Formula & Functional & Remark & Valence band offset ΔEv (positive if lower in the substrate) [eV] \\
\hline
orthorhombic CaMnO₃(001)/orthorhombic MoO₃(100) heterojunction & ML-r²SCAN+rVV10 with HSE06 band edges & - & 1.30 \\
cubic Rb₂S(110)/tetragonal GeO₂(100) heterojunction & ML-r²SCAN+rVV10 with HSE06 band edges & - & 2.50 \\
tetragonal La₂O₂Te(101)/tetragonal BaTiO₃(110) heterojunction & ML-r²SCAN+rVV10 with HSE06 band edges & - & 2.76 \\
hexagonal Li₃P(0001)/orthorhombic KO(110) heterojunction & ML-r²SCAN+rVV10 with HSE06 band edges & - & 1.84 \\
P-3m1 La2O2S(01-11) on P42/nmc ZrO2(101) & ML-r²SCAN+rVV10 with HSE06 band edges & - & 1.43 \\
rhombohedral GaF₃(01-12)/rhombohedral InGaZnO₄(11-20) heterojunction & ML-r²SCAN+rVV10 with HSE06 band edges & - & -3.87 \\
phase III KNO₃(11-20)/orthorhombic SrSnO₃(010) heterojunction & ML-r²SCAN+rVV10 with HSE06 band edges & - & -1.33 \\
tetragonal LaOBr(001)/antiperovskite Sr₃BiN(110) heterojunction & ML-r²SCAN+rVV10 with HSE06 band edges & - & -4.76 \\
hexagonal WS₂(0001)/benitoite-type BaTiSi₃O₉(0001) heterojunction & ML-r²SCAN+rVV10 with HSE06 band edges & - & 2.61 \\
orthorhombic BaCl₂(001)/cubic BaSnO₃(110) heterojunction & ML-r²SCAN+rVV10 with HSE06 band edges & - & -0.15 \\
rhombohedral MgPdF₆(01-12)/hexagonal CrSi₂(10-10) heterojunction, coincidence cell 2 & ML-r²SCAN+rVV10 with HSE06 band edges & - & -2.93 \\
orthorhombic KAuO₂(001)/fluorite CaF₂(110) heterojunction, coincidence cell 2 & ML-r²SCAN+rVV10 with HSE06 band edges & - & 4.30 \\
trigonal MgCl₂(0001)/monoclinic ScTaO₄(010) heterojunction & ML-r²SCAN+rVV10 with HSE06 band edges & - & -1.01 \\
I4/mmm SrO2(001) on Pnma SrY2O4(001) & ML-r²SCAN+rVV10 with HSE06 band edges & - & 0.14 \\
rhombohedral NaErS₂(10-14)/cubic C(110) heterojunction & ML-r²SCAN+rVV10 with HSE06 band edges & 4f levels left out & -0.33 \\
hexagonal K₃Bi(10-10)/β-BeO₂H₂(001) heterojunction & ML-r²SCAN+rVV10 with HSE06 band edges & - & 5.58 \\